- ZnCa2BaO4 (Cmcm, #63): ML-hybrid DFT (HSE06) high-frequency relative permittivity 3.58
- Fm-3m YH2(111) on C2/c BiVO4(010): ML-r²SCAN+rVV10 (remark: this method failed a lab check) work of separation 1.85 J m⁻²
- Ba2ZnAs2 (Ibam), Zn on As's site: ML-r²SCAN+rVV10 with HSE06 band edges (remark: further charges may be stable) (+/0) thermodynamic transition level above the valence band edge 0.72 eV
- non-crystalline BSiON (20.5 at.% B, 16.8 at.% Si, 59.6 at.% O and 3.1 at.% N): ML-r²SCAN+rVV10 (remark: a learned potential made the glass) E_form -2.63 eV atom⁻¹
- SnRbFrO3 (C2/c, #15), N at the O position (N_O): ML-hybrid DFT (HSE06) (remark: further charges may be stable) (+/0) thermodynamic transition level above the valence band edge 0.89 eV
- SnZnSbN (R3m, #160): ML-r²SCAN+rVV10 (remark: without LO-TO splitting) highest optical phonon frequency at Γ 508 cm-1
- DyNiSi (Pnma): ML-DFT (r2SCAN) resistivity ρ at 300 K 46.0 uOhm cm
- diamond(110) with a ScNi2 overlayer: ML-DFT (r2SCAN) interfacial energy per unit area (γ_int) 3.59 J m⁻²